{"compound": "UMnZn₂", "space_group": "P2₁/m", "system": "(012)-oriented surface", "method": "ML-r²SCAN", "vacuum work function [eV]": 3.8}
{"compound": "LiGa(100) (Fd3̄m)/RuGa₂(111) (Fddd)", "method": "ML-r2SCAN+rVV10 with HSE06 band edges", "remark": "this method failed a lab check", "Schottky barrier Φ_n [eV]": 0.9}
{"compound": "RbGaI₃", "space_group": "P2₁/c", "method": "ML-r²SCAN", "high-frequency dielectric constant": 3.7}
{"compound": "ScRh₃(100) (Pm3̄m)/CdSe(100) (F4̄3m)", "method": "ML-r2SCAN+rVV10 with HSE06 band edges", "remark": "this method failed a lab check", "Schottky barrier Φ_n [eV]": 0.4}
{"compound": "Mg₂BAs₂Cl", "space_group": "Pbca", "method": "ML-r²SCAN", "hole mass [mₑ]": 0.9}
{"compound": "Mg₂SnS₄", "space_group": "Fd3̄m", "method": "ML-r²SCAN", "hole mass [mₑ]": 1.2}
{"compound": "KTaO₃/Ba₀.₅Ca₀.₅TiO₃ interface, coherently strained to (001)-oriented KTaO₃", "method": "an ML model of a dielectric-dependent hybrid+SOC", "remark": "this method failed a lab check", "CBM of Ba₀.₅Ca₀.₅TiO₃ relative to KTaO₃ [eV]": -0.1}
{"compound": "amorphous In50Ga22Si18Sb10 oxide", "method": "ML-r2SCAN+rVV10", "remark": "a learned potential made the glass", "Young's modulus [GPa]": 100}
{"compound": "Al0.75Ga0.25P/In0.3125Ga0.6875As0.125P0.875 on GaAs(001)", "method": "ML-HSE06+SOC", "remark": "this method failed a lab check", "CBM of In₀.₃₁₂₅Ga₀.₆₈₇₅As₀.₁₂₅P₀.₈₇₅ relative to Al₀.₇₅Ga₀.₂₅P [eV]": 0.4}
{"compound": "BaZrO₃(100) (Pm3̄m) with a GdScO₃(001) (Pnma) overlayer", "method": "ML-r2SCAN+rVV10 with HSE06 band edges", "remark": "4f levels left out", "VBM of GdScO₃ relative to BaZrO₃ [eV]": 0.3}
{"compound": "C₈H₁₄MgO₁₂", "space_group": "P1̄", "method": "ML-r2SCAN+rVV10", "electron effective mass [mₑ]": 5}
{"compound": "V(110) on Ta3N5(110) (pseudobrookite structure)", "method": "ML-r2SCAN+rVV10 with HSE06 band edges", "Schottky barrier Φ_n [eV]": 0.2}
{"compound": "monolayer PdS2 on Ni(111)", "method": "ML-r2SCAN+rVV10", "unrelaxed work of separation W_sep [J/m^2]": 2.0}
{"compound": "ordered In₀.₇₅Ga₀.₂₅AgTe₁.₅S₀.₅", "space_group": "Pmc2₁", "method": "ML-r²SCAN", "κ_L (avg., isotopically pure, 300 K, r2SCAN-BTE) [W/m·K]": 0.7}
{"compound": "Ba8Al12O24TeSe", "space_group": "P-43m", "method": "ML-HSE06", "estimated band gap [eV]": 3.4}
{"compound": "amorphous silicon zirconium boron oxynitride (Si₀.₇Zr₀.₂₁B₀.₀₉O₀.₇₈₂N₀.₇₈₂)", "method": "ML-r2SCAN+rVV10", "remark": "a learned potential made the glass", "formation energy relative to the pure elements [eV/atom]": -2.0}